# Values estimated by a neural network for real and hypothetical materials

Calculations on Pt$_{3}$P$_{7}$ (P1, triclinic) with ML-r2SCAN+rVV10 yield a bulk modulus of 172 GPa. Calculations on Ti$_{3}$Pt$_{2}$Ga$_{2}$ (C2/m, monoclinic) with ML-r2SCAN yield a bulk modulus of 156 GPa. Calculations on Ba$_{4}$IrGa$_{12}$ (Im$\bar{3}$m, cubic) with ML-r2SCAN yield a bulk modulus of 50.3 GPa. With ML-r2SCAN, we obtain for Zr$_{2}$Zn$_{4}$Ni$_{3}$Rh$_{3}$ (P$\bar{4}$m2, tetragonal) a bulk modulus of 175 GPa. Calculations on ZrTa$_{4}$ (C2/m, monoclinic) with ML-r2SCAN yield a bulk modulus of 169 GPa. Calculations on LaIrAl$_{2}$ (Cmcm, orthorhombic) with ML-PBEsol yield a bulk modulus of 90 GPa. With ML-r2SCAN, we obtain for Ru2Te3O12 (Cmm2) a bulk modulus of 121 GPa. Calculations on La$_{5}$Mg$_{21}$Ni$_{2}$RuRh$_{6}$ (R$\bar{3}$m, rhombohedral) with ML-r2SCAN yield a bulk modulus of 62 GPa. With ML-r2SCAN, we obtain for Y$_{2}$ZrAl$_{2}$Fe$_{2}$Co$_{2}$At$_{2}$ (F$\bar{4}$3m, cubic) a bulk modulus of 78 GPa. With ML-r2SCAN, we obtain for Bi$_{8}$Ni$_{3}$MnO$_{16}$ (C2/m, monoclinic) a bulk modulus of 79 GPa. With ML-r2SCAN, we obtain for CuZnO$_{2}$ (R3m, rhombohedral) a bulk modulus of 147 GPa. Calculations on BeWMoN$_{4}$ (R3m, rhombohedral) with ML-r2SCAN yield a bulk modulus of 315 GPa.